formula, space group, system, theory, remark, result
"Hf–C–H glass (72 at.% Hf, 17 at.% C and 11 at.% H, 2.420 g/cm3)", -, -, ML-r2SCAN+rVV10, a learned potential made the glass, formation energy relative to the pure elements -0.16 eV atom⁻¹
"InP–Zn₀.₄₃₇₅Cd₀.₀₆₂₅Mg₀.₅S₀.₂₅Se₀.₅Te₀.₂₅ heterointerface, (001) orientation, at the in-plane lattice constant of InP", -, -, ML-HSE06 + spin-orbit coupling, this method failed a lab check, CBO (Zn₀.₄₃₇₅Cd₀.₀₆₂₅Mg₀.₅S₀.₂₅Se₀.₅Te₀.₂₅ − InP) 0.55 eV
chalcopyrite MgGeP₂ (101)/hexagonal CdSe (112̄0) heterojunction, -, -, ML-r2SCAN+rVV10 with HSE06 band edges, -, VBO (MgGeP₂ − CdSe) 0.44 eV
monoclinic Cd₃Ga₄Se₉, C2, (103̄) surface, ML-r2SCAN+rVV10, -, surface energy σ 0.58 J m-2
BAs (001) covered by YGa₆, -, -, ML-r2SCAN with HSE06 band edges, this method failed a lab check, Schottky barrier height for electrons 1.14 eV
"SrZrO₃–PbTi₀.₂₅Zr₀.₇₅O₃ heterointerface, (001) orientation, at the in-plane lattice constant of SrTiO₃", -, -, an ML model of a dielectric-dependent hybrid + spin-orbit coupling, this method failed a lab check, VBO (SrZrO₃ − PbZr₀.₇₅Ti₀.₂₅O₃) -1.36 eV
orthorhombic SrNd₂Se₄, Pnma, (100) surface, ML-RPBE, -, nitrogen adsorption energy calculated with the RPBE functional 1.89 eV
monoclinic Mg₂TaN₃, C2/m, "Ta interstitial (Taᵢ), optimal growth conditions for forming the defect", ML-r2SCAN with HSE06 band edges, further charges may be stable, defect formation enthalpy with the Fermi energy at midgap 4.68 eV